# Machine-learning estimates for materials that may not exist

[ML-r2SCAN meta-GGA] Cd1 Li1 Sr3 (Cmcm, no. 63), neutral Cd vacancy defect, at the Cd-rich extreme: E_form = 1.01 eV
[ML-r2SCAN meta-GGA] Ca2 O3 Sr1 (C2/m, no. 12), neutral O vacancy defect, at the O-rich extreme: E_form = 7.14 eV
[ML-r2SCAN meta-GGA] Cu1 Ir1 Nd2 (P21/m, no. 11), neutral Cu vacancy defect, at the Cu-rich extreme: E_form = 0.54 eV
[ML-r2SCAN meta-GGA] Co9 O16 Sr3 (C222, no. 21), neutral O vacancy defect, at the O-rich extreme: E_form = 2.58 eV